Surrogate-model predictions

According to ML-r2SCAN+rVV10, Pm-3m TmMg(100) on a Cmcm HfTe5(010) substrate has a work per unit area to separate the interface into two free surfaces of 2.39 J/m2.
At the ML-r2SCAN+rVV10 level, P63/mmc Ru(10-11) on a P6/mmm AlB2(10-11) substrate shows a work per unit area to separate the interface into two free surfaces of 4.24 J/m2.